Estimates for ideal, clean interfaces

crystal & theory & work of separation [J/m²] \\
\hline
cubic ZrC (100)/hexagonal Sc5Si3 (10-10) & ML-predicted r²SCAN+rVV10 & 2.26 \\
orthorhombic perovskite GdGaO3 (001)/cubic SrTiO3 (110) & ML-predicted r²SCAN+rVV10 & 3.13 \\
hexagonal MoS2 (0001)/trigonal MgAl2C2 (0001) & ML-predicted r²SCAN+rVV10 & 0.55 \\
P6/mmm NbB2(0001) on Cmcm Pd3S(001) & ML-predicted r²SCAN+rVV10 & 4.26 \\